amorphous Al50La30As20 oxide by ML-HSE06 hybrid DFT (remark: a learned potential made the glass) -> estimated E_g (with band tails) 5.2 eV
Ti3Ir on Si(110) by ML-r2SCAN with HSE06 band edges (remark: this method failed a lab check) -> n-type SBH 0.3 eV
Yb2O2S in P-3m1 by ML-PBEsol+U -> static relative permittivity 14
amorphous Ni88Al12 oxide by ML-r2SCAN+rVV10 (remark: a learned potential made the glass) -> mass density ρ_m 5.3 g/cm³
ordered CdTe0.5S0.5 in Cm, tellurium-on-cadmium antisite (TeCd) by ML-r2SCAN with HSE06 band edges (remark: further charges may be stable) -> (+/0) charge transition level above the VBM 0.6 eV
Pr2NBr2Cl in Ibam by ML-r2SCAN meta-GGA -> electronic part of the relative permittivity at the r²SCAN level 4.6
La2PN in P2/c, (11-1) surface by an ML model of the study of adsorption in HSE06 (starting from r2SCAN's structures) -> HSE06 adsorption energy of CO -1.1 eV
Nb4Cs2S21 in C2 by ML-r2SCAN+rVV10 -> effective mass of holes 7 m_e
H in Ni at 900 K by ML-r2SCAN meta-GGA -> free energy of grain boundary segregation -0.3 eV
Be2GeSiAs4 in I-4, Bi on Ge's site by ML-r2SCAN with HSE06 band edges (remark: further charges may be stable) -> (+/0) charge transition level above the VBM 0.8 eV
non-crystalline lanthanum-germanium-arsenic (51 at.% La, 17 at.% Ge and 32 at.% As) by ML-r2SCAN+rVV10 (remark: a learned potential made the glass) -> mass density ρ_m 6.2 g/cm³
CaMgGe in Pnma, vacant magnesium site (VMg) by ML-r2SCAN with HSE06 band edges (remark: further charges may be stable) -> (0/−) charge transition level above the VBM 0.0 eV